Machine-learning estimates, not calculations

tetragonal KN3 (112)/cubic NaCl (100) by ML-predicted r²SCAN+rVV10 => work of separation 0.3 J/m²
spinel MgSc2S4 (100)/tetragonal Sr2ZnN2 (001) by ML-predicted r²SCAN+rVV10 => work of separation 1 J/m²
cubic ScS (100)/cubic GaAs (100) by ML-predicted r²SCAN+rVV10 (remark: this method failed a lab check: work of separation) => work of separation 0.8 J/m²
hexagonal V2AlC (0001)/monoclinic NbSe3 (001) by ML-predicted r²SCAN+rVV10 => work of separation 3.2 J/m²
cubic VH2 (110)/monoclinic Cu2SiS3 (010) by ML-predicted r²SCAN+rVV10 (remark: this method failed a lab check: work of separation) => work of separation 1.6 J/m²
I4/mcm Ta2Ni(211) on P4mm BaTiO3(210) by ML-predicted r²SCAN+rVV10 (remark: this method failed a lab check: work of separation) => work of separation 2.7 J/m²
orthorhombic HfSi (210)/tetragonal Ta2Se (001) by ML-predicted r²SCAN+rVV10 => work of separation 0.6 J/m²
trigonal MgBe2N2 (0001)/tetragonal YPO4 (110) by ML-predicted r²SCAN+rVV10 => work of separation 0.9 J/m²